These calculated values have been blurred a little, so none is exact

Formula & Space group & System & Functional & Remark & Result \\
\hline
corundum (alumina) & - & v$_{\mathrm{O}}$–C$_{\mathrm{Al}}$ complex & approximate HSE06 & C_Al–v_O(-1) can rearrange into a lower defect; C_Al–v_O(-2) can rearrange into a lower defect; C_Al–v_O can rearrange into a lower defect & transition level above valence band (-1/-2) 6.79 eV \\
HZO & Pc, monoclinic & N$_{\mathrm{O}}$–C$_{\mathrm{O}}$ complex, alloy with ordered site occupancy & approximate HSE06 & C_O–N_O(+5) may not be converged; a level of C_O–N_O may be missing & transition level above valence band (+5/+3) 2.54 eV \\
diamond cubic Si & Fd-3m & Zn on Si's site next to interstitial Cr & approximate HSE06 & - & transition level above valence band (+1/0) 0.12 eV \\
cubic scandium oxide & Ia$\bar{3}$, cubic & H$_{\mathrm{i}}$–v$_{\mathrm{O}}$ complex & approximate HSE06 & at or just beyond a band edge in HSE06 & transition level above valence band (-1/-2) 5.28 eV \\
monoclinic hafnium oxide & P2$_{1}$/c, monoclinic & N$_{\mathrm{i}}$–Nb$_{\mathrm{Hf}}$ complex & approximate HSE06 & Nb_Hf–N_i(-2) can rearrange into a lower defect; Nb_Hf–N_i(-3) can rearrange into a lower defect; Nb_Hf–N_i can rearrange into a lower defect & transition level above valence band (-2/-3) 4.3 eV \\
zinc-blende InP & F-43m & S on P's site next to a vacancy of In & approximate HSE06 & S_P–v_In can rearrange into a lower defect & transition level above valence band (-1/-2) 1.06 eV \\
rhombohedral lanthanum aluminate & - & H$_{\mathrm{i}}$–Mg$_{\mathrm{Al}}$ complex & approximate HSE06 & - & transition level above valence band (0/-2) 4.42 eV \\
wurtzite GaN & P63mc & C on N's site next to Sc on Ga's site & approximate HSE06 & - & transition level above valence band (0/-1) 1.71 eV \\
alpha-quartz SiO2 & P3221 & Al on Si's site next to N on O's site & approximate HSE06 & - & transition level above valence band (+1/0) 1.57 eV \\
diamond-cubic Ge & Fd-3m & Bi on Ge's site next to C on Ge's site & approximate HSE06 & - & transition level above valence band (0/-1) 0.89 eV \\
β-Ga2O3 & C2/m & N on O's site next to Zn on Ga's site & approximate HSE06 & N_O–Zn_Ga(+1) is lower with its parts further apart; N_O–Zn_Ga(+1) has rearranged away from the named sites; the host may rearrange around N_O–Zn_Ga(+1) & transition level above valence band (+1/0) 1.67 eV \\
alpha-calcium fluoride & - & H$_{\mathrm{i}}$–Na$_{\mathrm{Ca}}$ complex & approximate HSE06 & - & transition level above valence band (0/-2) 6.35 eV \\
monoclinic zirconia & - & F$_{\mathrm{i}}$–Al$_{\mathrm{Zr}}$ complex & approximate HSE06 & Al_Zr–F_i(0) can rearrange into a lower defect; Al_Zr–F_i can rearrange into a lower defect & transition level above valence band (0/-2) 1.77 eV \\
gallium phosphide & - & v$_{\mathrm{P}}$–Zn$_{\mathrm{Ga}}$ complex & approximate HSE06 & - & transition level above valence band (+2/0) 0.54 eV \\
rutile germanium dioxide & - & v$_{\mathrm{O}}$–Si$_{\mathrm{Ge}}$ complex & approximate HSE06 & - & transition level above valence band (+2/0) 2.49 eV \\
zinc selenide & - & v$_{\mathrm{Zn}}$–Cl$_{\mathrm{Se}}$ complex & approximate HSE06 & the host may rearrange around Cl_Se–v_Zn(+1) & transition level above valence band (+1/-1) -0.23 eV \\
cubic yttrium oxide & - & O$_{\mathrm{i}}$–Al$_{\mathrm{Y}}$ complex & approximate HSE06 & - & transition level above valence band (+2/0) 0.77 eV \\
β-silicon nitride & - & Si$_{\mathrm{N}}$–Si$_{\mathrm{N}}$ complex & approximate HSE06 & - & transition level above valence band (0/-2) 4.98 eV \\
zinc-blende CdTe & F-43m & As on Te's site next to As on Te's site & approximate HSE06 & a lower state of As_Te–As_Te(-1) may be missing & transition level above valence band (-1/-2) 1.06 eV \\
4H-SiC & P63mc & P on Si's site next to Ti on Si's site & approximate HSE06 & - & transition level above valence band (+1/0) 2.66 eV \\
hexagonal lanthanum oxide & P$\bar{3}$m1, trigonal & v$_{\mathrm{O}}$–F$_{\mathrm{O}}$ complex & approximate HSE06 & - & transition level above valence band (-1/-2) 4.91 eV \\
diamond (carbon) & - & As$_{\mathrm{C}}$ & approximate HSE06 & - & transition level above valence band (+1/0) 4.93 eV \\
gallium arsenide & - & v$_{\mathrm{Ga}}$–O$_{\mathrm{As}}$ complex & approximate HSE06 & - & transition level above valence band (-1/-2) 0.46 eV \\
h-BN & P63/mmc & C on N's site next to a vacancy of B & approximate HSE06 & C_N–v_B(-3) may not be converged; C_N–v_B can rearrange into a lower defect & transition level above valence band (-2/-3) 5.69 eV \\
zircon (ZrSiO$_{4}$) & - & H$_{\mathrm{i}}$–La$_{\mathrm{Zr}}$ complex & approximate HSE06 & - & transition level above valence band (+2/0) 0.11 eV \\
sinoite (disilicon dinitride oxide) & - & v$_{\mathrm{Si}}$–O$_{\mathrm{N}}$ complex & approximate HSE06 & O_N–v_Si(-3) may not be converged; O_N–v_Si can rearrange into a lower defect & transition level above valence band (-2/-3) 3.35 eV \\
zircon-type hafnium silicate & - & P$_{\mathrm{Si}}$–N$_{\mathrm{O}}$ complex & approximate HSE06 & - & transition level above valence band (0/-2) 6.12 eV \\
cuprite cuprous oxide & - & Cl$_{\mathrm{O}}$–Cl$_{\mathrm{O}}$ complex & approximate HSE06 & - & transition level above valence band (+1/0) 0.85 eV \\
2H-WSe2 & P63/mmc & N on Se's site next to Ta on W's site & approximate HSE06 & - & transition level above valence band (-1/-2) 0.5 eV \\